Estimated by a model fitted to DFT

Within estimated r²SCAN+rVV10, Fm-3m MgO(100) on I4/mmm Cs2HgO2(001) is found to have an ideal work of separation (W<sub>sep</sub>) of 0.3 J m-2.
Au(001) on top of Ta<sub>2</sub>O<sub>5</sub>(111) was studied in estimated r²SCAN+rVV10 (remark: this method failed a lab check: a work of adhesion's change between two substrates), where its separation work equals 0.57 J m-2.
VIr<sub>3</sub>(111) [Pm-3m] on top of Sc<sub>3</sub>InN(111) [Pm-3m] was studied in estimated r²SCAN+rVV10, where its ideal work of separation (W<sub>sep</sub>) equals 4.49 J m-2.
Within estimated r²SCAN+rVV10, Cu<sub>3</sub>Au(110) [Pm-3m] on top of Gd<sub>2</sub>BiO<sub>2</sub>(101) [I4/mmm] is found to have an ideal work of separation (W<sub>sep</sub>) of 1.51 J m-2.
Within estimated r²SCAN+rVV10, P213 PtAl(100) on P-3m1 CaZn2P2(0001) (remark: this method failed a lab check: work of separation) is found to have an ideal work of separation (W<sub>sep</sub>) of 1.62 J m-2.
Sb(0001) [R-3m] on top of AgCl(100) [Fm-3m] was studied in estimated r²SCAN+rVV10 (remark: this method failed a lab check: work of separation), where its ideal work of separation (W<sub>sep</sub>) equals 0.56 J m-2.
P63/mmc NbSe2(0001) on P63mc InN(0001)A was studied in estimated r²SCAN+rVV10 (remark: this method failed a lab check: work of separation), where its ideal work of separation (W<sub>sep</sub>) equals 1.29 J m-2.
Within estimated r²SCAN+rVV10, Pt(111) [Fm-3m] on top of Cs<sub>2</sub>P<sub>3</sub>(001) [Fmmm] (remark: this method failed a lab check: work of separation) is found to have an ideal work of separation (W<sub>sep</sub>) of 0.65 J m-2.
Within estimated r²SCAN+rVV10, Ibam SiS2(110) on I-42d ZnGeP2(100) is found to have an ideal work of separation (W<sub>sep</sub>) of 0.21 J m-2.
I4/mcm V5Si3(100) on Fm-3m TaC(100) was studied in estimated r²SCAN+rVV10, where its ideal work of separation (W<sub>sep</sub>) equals 3.24 J m-2.
Within estimated r²SCAN+rVV10, LiZnP(110) [F-43m] on top of BaMgF<sub>4</sub>(010) [Cmc2<sub>1</sub>] is found to have an ideal work of separation (W<sub>sep</sub>) of 0.89 J m-2.
Cu(110) [Fm-3m] on top of RbF(100) [Fm-3m] was studied in estimated r²SCAN+rVV10 (remark: this method failed a lab check: work of separation), where its ideal work of separation (W<sub>sep</sub>) equals 0.42 J m-2.
Fm-3m Pt(100) on Pnma SrNbO3(101) was studied in estimated r²SCAN+rVV10, where its ideal work of separation (W<sub>sep</sub>) equals 3.27 J m-2.
FePd(001) [P4/mmm] on top of Mo<sub>2</sub>N(101) [I4<sub>1</sub>/amd] was studied in estimated r²SCAN+rVV10, where its ideal work of separation (W<sub>sep</sub>) equals 4.94 J m-2.
Within estimated r²SCAN+rVV10, P21/m HfSe3(001) on Fddd Sc2S3(001) is found to have an ideal work of separation (W<sub>sep</sub>) of 0.48 J m-2.
Within estimated r²SCAN+rVV10, Gd<sub>2</sub>BiO<sub>2</sub>(101) [I4/mmm] on top of YRh<sub>2</sub>(100) [Fd-3m] is found to have an ideal work of separation (W<sub>sep</sub>) of 2.35 J m-2.
Within estimated r²SCAN+rVV10, ScB<sub>12</sub>(110) [Fm-3m] on top of ZnS(100) [F-43m] (remark: this method failed a lab check: work of separation) is found to have an ideal work of separation (W<sub>sep</sub>) of 1.71 J m-2.
P4/mmm BaNb7O9(001) on Pm-3m VTc(100) was studied in estimated r²SCAN+rVV10, where its ideal work of separation (W<sub>sep</sub>) equals 4.08 J m-2.
Within estimated r²SCAN+rVV10, F-43m AlP(110) on R-3m NaHoS2(10-14) is found to have an ideal work of separation (W<sub>sep</sub>) of 0.84 J m-2.
Within estimated r²SCAN+rVV10, CuAu(001) [P4/mmm] on top of TiAlN<sub>2</sub>(110) [P4/mmm] [rock salt (100)] is found to have an ideal work of separation (W<sub>sep</sub>) of 2.61 J m-2.
ThNi<sub>2</sub>(0001) [P6/mmm] on top of Fe<sub>3</sub>Al(111) [Fm-3m] was studied in estimated r²SCAN+rVV10, where its ideal work of separation (W<sub>sep</sub>) equals 5.01 J m-2.
Ni<sub>2</sub>B(101) [I4/mcm] on top of ZrPtGe(001) [Pnma] was studied in estimated r²SCAN+rVV10, where its ideal work of separation (W<sub>sep</sub>) equals 3.65 J m-2.
Within estimated r²SCAN+rVV10, MgWO<sub>4</sub>(010) [P2/c] on top of TlCl(100) [Pm-3m] is found to have an ideal work of separation (W<sub>sep</sub>) of 0.18 J m-2.
NdHg(110) [Pm-3m] on top of NiGe(101) [Pnma] was studied in estimated r²SCAN+rVV10, where its ideal work of separation (W<sub>sep</sub>) equals 2.49 J m-2.